Q: What does ML-r2SCAN+rVV10 give for rhombohedral Sb4Te3 [R-3m]?
A: The Fermi-level density of states g(EF) in the presence of SOC is 0.0247 per eV per atom.

Task: estimate the ML-DFT (r2SCAN) result for NbV5Ir2 [P-4m2].
Answer: unscreened intraband plasma energy 3.98 eV

Task: estimate the ML-DFT (r2SCAN) result for monoclinic Zr2Cu6Si2Ag [P2_1/m].
Answer: density of electronic states at εF 0.392 per eV per atom

Task: estimate the ML-DFT (r2SCAN) result for tetragonal La2ScSn [P4/mmm].
Answer: minimum reflectance of the dip 46.6 %